Estimates, from a fitted model

For each compound: ML-estimated Young's modulus [GPa]; ML-estimated highest phonon frequency ω_max [THz]; ML-estimated bulk modulus [GPa]; ML-estimated heat conductivity [W/(cm K)]; ML-estimated energy of formation [eV/atom]
Ta₀.₄₄V₀.₅₆N | 459 19.7 310 0.247 -1.19
Ni₄Sb₃.₄₃Sn₈.₅₇ | 103 6.16 80 0.353 -0.22
Ni4GeAs3 | 143 8.88 140 0.195 -0.34
Ba₀.₈₈Sr₀.₁₂Si₂ | 66 14.6 34 0.0300 -0.47
Sc₆N₅ | 303 15.5 190 0.311 -2.00
Ti₀.₈V₀.₂C | 471 20.6 250 0.316 -0.88
BiMn₅ | 106 8.41 69 0.0470 0.03
Ni₄Sb₁₀.₅₁Sn₁.₄₉ | 107 6.70 90 0.201 -0.19
Ge₂Nd₂O₇ | 148 25.3 130 0.0221 -2.90
TiGa12 | 81 7.32 69 0.222 -0.16
Ti₀.₉Mo₀.₁C (Fm-3m, #225) | 473 20.7 250 0.295 -0.92
ScAl₀.₅₅In₀.₅Ge₀.₉₆ | 122 9.46 80 0.218 -0.60
AlB₂Rh₂ | 259 21.8 220 0.219 -0.56
RbNa2AsS3.92Te0.08 | 22.3 13.2 21 0.0087 -0.96
Zr₃Te₂ | 87 6.46 47 0.103 -0.89
GdSbO₄ | 162 22.6 150 0.057 -2.66
Pb(HO)2 | 29.8 109 21 0.0225 -1.02
Ti₂AlC₀.₃₉N₀.₆₁ | 291 19.3 160 0.290 -1.04
Ni₂.₃Ge₁.₇N₀.₈₆ | 175 15.1 160 0.206 -0.23
Pt₅Sn | 162 5.59 230 0.167 -0.27
GeAu3 | 57 4.83 130 0.248 0.01
Ga₂CaH₁₄O₂ | 23.3 76.6 15 0.0177 -0.38
Ta₀.₁Nb₀.₉C | 483 18.4 310 0.496 -0.73
Ag₃Ca₇ | 28.4 5.41 28 0.433 -0.22
CeB₅SO₁₁ | 95 47.6 62 0.0439 -2.61
Sm₀.₄Rh₀.₆ | 94 6.46 120 0.159 -0.68
Ta₄.₅Ti₃.₅O₀.₀₂ | 106 8.36 150 0.108 -0.03
Si₂Ag₂O₅ | 66 33.5 68 0.0167 -2.12
Fe₄N₀.₉₂O₀.₀₈ | 101 18.3 150 0.129 -0.05
EuLaO₃ (Pnma, #62) | 149 16.5 130 0.0323 -3.62
BGaW | 341 19.7 250 0.252 -0.22
HfCu₂Al | 154 7.79 140 0.410 -0.37